Estimates, from a fitted model

Columns: ML-estimated elastic constant C33 [GPa]; ML-estimated volume per atom [Å³ per atom]; ML-estimated bulk modulus [GPa]; ML-estimated Debye temperature θ_D [K]; ML-estimated thermal conductivity κ [W/m·K]
Cr₃Sn | 210 14.19 120 401 6.4
Cd4As2S | 80 24.3 53 188 1.24
CoLaN3 | 230 13.33 130 383 6.8
Eu₃CrP₃PbO₁₆ | 170 12.96 110 379 2.93
Ca₀.₉₆Cu₀.₀₄F₂ | 150 13.47 80 518 6.0
CoN₆ | 47 13.81 20 294 4.88
SrCrO2 | 180 13.62 110 439 4.15
Rb₂Sr₃Gd₆Cl₃F₂₃ | 110 15.84 68 310 1.41
SrMg(CO₃)₂ | 100 11.31 80 492 3.14
Pb₅Nb₃O₁₂F | 110 15.91 56 246 0.94
MgSi₃Sn₂O₁₁ | 270 12.38 150 595 5.2
MgBrF | 49 18.67 40 312 3.77
RbYO₂ | 160 16.95 90 400 4.14
molybdenum monocarbide | 800 10.25 350 756 130
YCoSi | 120 17.05 100 408 7.6
KAgSO₄ (P6₃) | 69 14.82 42 271 1.04
CeMo₂IrF₁₁ | 75 15.39 35 247 1.55
KNiH3 | 90 10.32 45 399 23.9
MgPbO₃ | 200 12.03 140 407 6.4
Hf₂Se₃ | 110 22.2 73 242 7.6
CeFe₂Si₂ | 180 16.06 110 398 6.4
Ge₃As₄ | 90 22.9 47 276 5.1
YTm₂Tl | 80 27.6 55 179 13.0
Ga₃AsS₃ | 90 21.8 48 298 2.67